Estimated by a model fitted to DFT

At the ML-predicted r²SCAN+rVV10 level, Pm-3m TiTc(111) on Fd-3m LaNi2(100) shows a work of separation per unit area of 3.65 J/m^2.
At the ML-predicted r²SCAN+rVV10 level, a NiSb$_{2}$(010)/RbDyO$_{2}$(10$\bar{1}$4) junction (remark: this method failed a lab check: work of separation) shows a work of separation per unit area of 0.54 J/m^2.
According to ML-predicted r²SCAN+rVV10, P-3m1 PtSe2(0001) on Cmcm HfGe2(010) has a work of separation per unit area of 1.23 J/m^2.
At the ML-predicted r²SCAN+rVV10 level, a SrN$_{2}$O$_{6}$(100)/PrAlO$_{3}$(01$\bar{1}$2) junction shows a work of separation per unit area of 1.25 J/m^2.
At the ML-predicted r²SCAN+rVV10 level, an YGe(010)/tetragonal BaTiO$_{3}$(110) junction (remark: this method failed a lab check: work of separation) shows a work of separation per unit area of 1.47 J/m^2.
According to ML-predicted r²SCAN+rVV10, an Y$_{5}$Si$_{3}$(0001)/KDyS$_{2}$(0001) junction (remark: this method failed a lab check: work of separation) has a work of separation per unit area of 1.16 J/m^2.
According to ML-predicted r²SCAN+rVV10, Fm-3m Cu(111) on P6/mmm NbB2(10-11) has a work of separation per unit area of 3.18 J/m^2.
At the ML-predicted r²SCAN+rVV10 level, a PbF$_{2}$(111)/NiO(100) junction shows a work of separation per unit area of 0.77 J/m^2.
According to ML-predicted r²SCAN+rVV10, a CaI$_{2}$(0001)/MgTe(10$\bar{1}$0) junction has a work of separation per unit area of 0.18 J/m^2.
At the ML-predicted r²SCAN+rVV10 level, a V(110)/KYS$_{2}$(10$\bar{1}$4) junction (remark: this method failed a lab check: work of separation) shows a work of separation per unit area of 1.7 J/m^2.
According to ML-predicted r²SCAN+rVV10, Cmmm Nb5B6(010) on I41/amd ScVO4(100) (remark: this method failed a lab check: work of separation) has a work of separation per unit area of 2.56 J/m^2.
According to ML-predicted r²SCAN+rVV10, a Nb$_{3}$Te$_{4}$(10$\bar{1}$0)/Ta$_{2}$N(11$\bar{2}$$\bar{1}$) junction has a work of separation per unit area of 1.87 J/m^2.
According to ML-predicted r²SCAN+rVV10, an α-W(110)/BaPdS$_{2}$(010) junction (remark: this method failed a lab check: work of separation) has a work of separation per unit area of 2.15 J/m^2.
According to ML-predicted r²SCAN+rVV10, Fm-3m ThP(100) on R-3m MoB2(01-12) has a work of separation per unit area of 2.36 J/m^2.
At the ML-predicted r²SCAN+rVV10 level, a Mg$_{2}$Ge(111)/MoO$_{3}$(100) junction shows a work of separation per unit area of 1.34 J/m^2.
At the ML-predicted r²SCAN+rVV10 level, Im-3m Fe(111) on R-3m Th3N4(01-15) (remark: this method failed a lab check: work of separation) shows a work of separation per unit area of 2.49 J/m^2.
According to ML-predicted r²SCAN+rVV10, a SnTe(110)/BaBiO$_{3}$(010) junction has a work of separation per unit area of 0.92 J/m^2.
According to ML-predicted r²SCAN+rVV10, a Ti$_{4}$O$_{5}$(100)/TaP(001) junction has a work of separation per unit area of 3.5 J/m^2.
At the ML-predicted r²SCAN+rVV10 level, Pmmn Ag3Sn(100) on R-3c NdAlO3(0001) (remark: this method failed a lab check: work of separation) shows a work of separation per unit area of 0.64 J/m^2.
According to ML-predicted r²SCAN+rVV10, R-3m RbHoO2(0001) on P-3m1 MgCl2(0001) has a work of separation per unit area of 0.17 J/m^2.
According to ML-predicted r²SCAN+rVV10, Fm-3m HoS(100) on Pm-3m YMg(100) has a work of separation per unit area of 1.81 J/m^2.
According to ML-predicted r²SCAN+rVV10, a RbDyO$_{2}$(10$\bar{1}$4)/hexagonal CdSe(11$\bar{2}$0) junction has a work of separation per unit area of 0.62 J/m^2.
According to ML-predicted r²SCAN+rVV10, Cu3Au(111) on Pb-ended PbTiO3(100) (tetragonal perovskite structure) (remark: this method failed a lab check: a work of adhesion's change between two substrates) has an interface separation energy of 0.75 J/m^2.
At the ML-predicted r²SCAN+rVV10 level, a BaI$_{2}$(100)/Cu$_{2}$WS$_{4}$(001) junction shows a work of separation per unit area of 0.19 J/m^2.
At the ML-predicted r²SCAN+rVV10 level, Cmcm YGe(111) on P-3m1 Ac2O3(0001) (remark: this method failed a lab check: work of separation) shows a work of separation per unit area of 1.28 J/m^2.
According to ML-predicted r²SCAN+rVV10, a cubic GeTe(110)/RbDyO$_{2}$(10$\bar{1}$4) junction has a work of separation per unit area of 0.5 J/m^2.
According to ML-predicted r²SCAN+rVV10, I4/mcm Hf2Si(101) on I4/mmm Y2BiO2(103) has a work of separation per unit area of 1.98 J/m^2.
At the ML-predicted r²SCAN+rVV10 level, a K$_{3}$Sb(10$\bar{1}$1)/hexagonal MoTe$_{2}$(0001) junction shows a work of separation per unit area of 0.33 J/m^2.
At the ML-predicted r²SCAN+rVV10 level, a Zr$_{2}$InN(0001)/Ti$_{2}$AlN(0001) junction shows a work of separation per unit area of 4.21 J/m^2.
At the ML-predicted r²SCAN+rVV10 level, P63/mmc Re(10-10) on R-3m Sr3V2O8(01-12) (remark: this method failed a lab check: work of separation) shows a work of separation per unit area of 1.05 J/m^2.
At the ML-predicted r²SCAN+rVV10 level, R-3m CaCN2(01-12) on R-3 La4Ti3O12(01-12) shows a work of separation per unit area of 0.84 J/m^2.
At the ML-predicted r²SCAN+rVV10 level, Zn(0001) on BiOCl(001) (remark: this method failed a lab check: a work of adhesion's change between two substrates) shows an interface separation energy of 0.27 J/m^2.